{"compound": "BaNi2Ga2", "space_group": "I4/mmm", "system": "(103) surface", "method": "ML-r2SCAN", "work function [eV]": 3.18}
{"compound": "amorphous Zr0.79P0.12Ge0.09", "method": "ML-r2SCAN with HSE06's shift", "remark": "a learned potential made the glass; this method failed a lab check", "estimated E_Tauc [eV]": 2.78}